Surrogate-model predictions

Compound, Functional, Remark, Ideal work of separation [J/m²]
orthorhombic WP2(010)/monoclinic ZnV2O6(001), ML-estimated r2SCAN+rVV10, this method failed a lab check: work of separation, 0.74
cubic Ba3SnO(100)/cubic Ca(100), ML-estimated r2SCAN+rVV10, -, 1.24
NaCl-type GdSb(100)/marcasite-type NiSb2(110), ML-estimated r2SCAN+rVV10, -, 1.54
I4/mmm NbGa3(001) on Pa-3 CuS2(100), ML-estimated r2SCAN+rVV10, -, 1.61
Pm-3m LaPb3(100) on Fd-3m C(110), ML-estimated r2SCAN+rVV10, this method failed a lab check: work of separation, 2.92
cubic TaIr3(110)/hexagonal WSe2(0001), ML-estimated r2SCAN+rVV10, this method failed a lab check: work of separation, 1.5
Cmcm NbB(010) on R-3m TlBiTe2(10-14), ML-estimated r2SCAN+rVV10, this method failed a lab check: work of separation, 2.67
cubic FeCo(110)/rhombohedral InBO3(10-14), ML-estimated r2SCAN+rVV10, this method failed a lab check: work of separation, 1.54
trigonal ZrTe2(0001)/face-centered cubic Au(110), ML-estimated r2SCAN+rVV10, -, 0.93
hexagonal SrAg5(0001)/rhombohedral LiCoO2(0001), ML-estimated r2SCAN+rVV10, this method failed a lab check: work of separation, 1.24
I4/mcm W2B(001) on Pm-3m ScF3(100), ML-estimated r2SCAN+rVV10, this method failed a lab check: work of separation, 0.95
P63/mmc C(0001) on Im-3m Mo(100), ML-estimated r2SCAN+rVV10, -, 1.91